Machine-learning estimates, not calculations

silicon, nearest-neighbour configuration of one Fe atom in place of a host Si atom and As occupying one Si site by ML-predicted HSE06 -> complex binding energy for total charge +1 0.33 eV
monoclinic ZrO2 in P21/c, F interstitial in the first coordination shell of O at a site normally held by Zr by ML-HSE06 -> complex binding energy for total charge 0 1.35 eV